Rough figures, taken from calculations and perturbed at random

According to approximate HSE06, the C_O-Si_Hf complex in ordered Hf0.5Zr0.5O2 (Pc) (an ordered alloy) has a transition level (+4/+2) above Ev of 2.63 eV.

At the approximate HSE06 level, the B_C-V_Si complex in 3C-silicon carbide (F-43m) (remark: B_C–v_Si(+1) can rearrange into a lower defect; B_C–v_Si(0) can rearrange into a lower defect) shows a donor level (+1/0) above Ev of -0.2 eV.

At the approximate HSE06 level, the Sn_In-Zn_In complex in bixbyite indium oxide shows a donor level (+1/0) above Ev of 0.5 eV.

At the approximate HSE06 level, the Zr_Si-Na_i complex in alpha-quartz silica (P3221) (remark: the host may rearrange around Zr_Si–Na_i(-1)) shows a transition level (+1/−1) above Ev of 5.98 eV.

According to approximate HSE06, Ga on Zr's site next to Nb on Zr's site in monoclinic ZrO2 (P21/c) (remark: the host may rearrange around Ga_Zr–Nb_Zr(+2)) has a double donor level (+2/+1) above Ev of 0.06 eV.

At the approximate HSE06 level, the N_O-H_i complex in A-lanthanum oxide (remark: the host may rearrange around N_O–H_i(+6); N_O–H_i(+6) may not be converged; N_O–H_i(+5) may not be converged) shows a transition level (+6/+5) above Ev of 1.39 eV.

At the approximate HSE06 level, the Mg_C-Sn_C complex in diamond (carbon) shows an acceptor level (0/−1) above Ev of 4.93 eV.

According to approximate HSE06, the Li_Ga-P_N complex in wurtzite gallium nitride (P63mc) (remark: Li_Ga–P_N(+4) can rearrange into a lower defect; Li_Ga–P_N(+4) has rearranged away from the named sites; Li_Ga–P_N(+2) can rearrange into a lower defect; Li_Ga–P_N can rearrange into a lower defect) has a transition level (+4/+2) above Ev of 0.51 eV.